1. CdAl$_2$GeAs$_4$ (#4): ML-r2SCANh static permittivity 11.7